None of the values below was calculated or measured; each is a machine-learned estimate of what the named method would yield. Some random noise has been added.

Using ML-predicted HSE06 hybrid DFT, we find that the incremental binding energy (separate cluster and interstitial minus the combined complex, all neutral) for an extra boron atom between lattice sites attached to a vacancy whose nearest neighbours include three Si in diamond-cubic Ge is about 6.24 eV.
For the binding energy (energy released on pairing) for neutral pair from neutral constituents for Br on Ge's site next to interstitial Ru in diamond-cubic Ge (Fd-3m), the ML-predicted HSE06 hybrid DFT value is 2.19 eV.
For the Hf_Ge-N_Si associate in zincblende SiGe (alloy in an ordered configuration), the association energy (> 0 is attractive) for neutral pair from neutral constituents expected from ML-predicted HSE06 hybrid DFT is 2.57 eV.
As for C on Ge's site next to Co on Ge's site in diamond-cubic Ge (Fd-3m), the binding energy (positive if they attract) (between neutral defects) with ML-predicted HSE06 hybrid DFT comes out at 0.3 eV.
The short answer is that the ML-predicted HSE06 hybrid DFT binding energy (positive if they attract) (between neutral defects) for the Ga_Si–Nb_i pair in elemental silicon (Si) is 1.9 eV.
Method: ML-predicted HSE06 hybrid DFT; property: trapping energy (energy released when the neutral cluster binds one more neutral interstitial); structure: the aluminum interstitial bound to a vacancy with four Mg on neighbouring lattice sites in diamond-cubic Ge (Fd-3m); value: 3.6 eV.
Question: For the (Cu_Ge–F_i) defect complex in zinc-blende Si0.5Ge0.5 (an ordered alloy), what is the E_bind for neutral defects (positive if bound) in ML-predicted HSE06 hybrid DFT? Answer: 1.32 eV.
In this work, the binding energy (positive if they attract) (between neutral defects) for a substitutional Pt impurity neighboring a substitutional Se impurity in diamond-cubic germanium at the ML-predicted HSE06 hybrid DFT level is 1.3 eV.
